Please note that all values here are machine-learned estimates of the indicated method's results, not actual calculations or measurements. Some random noise has been added.

Method: ML-predicted r2SCAN+rVV10; property: relaxed separation work; structure: the Ni(111)/Ta-ended ε-TaN-type TaN(0001) boundary decorated with 8.6 F atoms per square nanometre (remark: this method has passed no lab check, and failed one on pairs that react); value: 0.8 J/m2.
Note on a defect pair in GaN with one B atom in place of a host Ga atom next to the Sb_N substitutional defect: defect-pair binding energy (all species neutral, positive for attraction) with ML-predicted HSE06 is about 1.3 eV.
Q: What is the ML-predicted HSE06 interstitial trapping energy (energy before capture minus energy after, neutral charge states throughout) for the complex formed when one Fe atom in an interstitial position joins the vacancy-dopant cluster Zn3V in Ge (Fd-3m)? A: 2.0 eV.
Note on NiAl(110)/aluminium diboride-type YB2(10-11) with 6.3e14 Cl atoms per square centimetre between film and substrate (remark: this method has passed no lab check, and failed one on pairs that react): relaxed work of adhesion with ML-predicted r2SCAN+rVV10 is 0.51 J/m2.
The predicted film-substrate work of separation (including relaxation, with the impurity remaining on the surface where it is more stable) for TiAl(101) on Ti-ended Ti5Si3(10-11) (Mn5Si3 structure) with 4.9e14 S atoms per square centimetre trapped beneath the film (remark: this method has passed no lab check, and failed one on pairs that react), using ML-predicted r2SCAN+rVV10, is 1.4 J/m².
In ML-predicted HSE06, the binding energy (neutral pair relative to its separate neutral parts, positive if bound) associated with a pair of adjacent defects in SiGe (F-43m) comprising Sn at a site normally held by Si and an extra Fe atom between lattice sites is 0.0 eV.
According to ML-predicted HSE06, the neutral binding energy (referenced to the two isolated neutral defects, positive if pairing is favoured) for the first-neighbour pair formed by the Si_O substitutional defect and Sr substituting for Hf in HfZrO4 (Pc) equals 3.1 eV.
We report the ML-predicted r2SCAN bulk-to-interface segregation energy for a single Al atom replacing Si at the interface of SiGe(001) with an overlayer of amorphous SrO (remark: an idealized interface; a learned potential made the glass) as 0.0 eV.
If ML-predicted HSE06 is used for crystalline InGaZnO4, with Ga and Zn ordered in rows with the O vacancy sitting right next to the Sb-on-In substitution, the resulting association energy (energy released on pairing, with all species neutral) is about 0.92 eV.
ML-predicted HSE06 puts the binding energy (energy released when two neutral defects form a neutral pair) for a complex of the Cr_i defect and an interstitial Hf atom at nearest-neighbour separation in Ge at 1.5 eV.
